Formula	Space group	System	Method	Remark	Result
lanthanum tantalate	P2<sub>1</sub>/c, no. 14	Au<sub>La</sub>, in the growth regime where the defect forms most readily	ML-r2SCAN with HSE06 band edges	further charges may be stable	defect formation energy with E<sub>F</sub> halfway between the VBM and CBM 2.2 eV
BaDy<sub>2</sub>Ta<sub>2</sub>NbN<sub>6</sub> (011)	Cmcm, no. 63	-	ML-r2SCAN	-	γ<sub>surf</sub> 1.4 J/m²